Estimates, from a fitted model

# ML-estimated total thermal conductivity [W/m·K]; ML-estimated highest phonon frequency [cm-1]
KAg5Te3 is 0.210 169
Zn0.59Mg0.41Se is 3.89 315
NiCuO₂ is 10.9 596
W₂AgGdO₈ is 1.89 900
Ho₃SbO₇ (Fm3̄m, cubic) is 1.69 802
Sn₂Cr₄Cs₇I₂₃ is 0.331 208
NaTbSe₂ is 2.53 187
Ca₂MgAs₂ is 2.17 293
Ba₀.₉₂Pb₀.₀₈F₂ is 2.53 310
Mo₄O₉Sr is 3.78 809
Zn0.9Cd0.1S is 6.6 338
Ge₀.₀₈Si₀.₉₂C is 133 894
Cu₃Sb₀.₃Bi₀.₇Se₃ is 0.418 229
Cd₇MgSe₈ is 2.86 275
K0.5Na1.5Te is 1.76 164
Y₂As₇Pd₁₂ is 6.4 248
SPdSb₂ is 1.96 285
Zn₀.₈₉Mg₀.₁₁Se is 5.1 294
SeF₄ is 1.28 756
VHoTe is 3.85 228
TbGaS3 is 1.44 388
NdSbSe2O (P4/nmm) is 1.52 411
NaRbI₂ is 0.95 123
Ba4DyAl3Te10 is 0.461 337
Al₃SmCa₄O₁₀ is 1.93 832
PbRuSe₃ (Pnma, orthorhombic) is 1.15 233
RbSr0.05Ca0.95F3 is 2.66 388
NiYbGe is 13.2 234
Li4Hf3Mg3S11 is 1.47 391
Ba2Re6O11 is 3.85 693
LiY₀.₃₈Lu₀.₆₂F₄ is 4.10 495
YZr₂O₅ is 3.38 761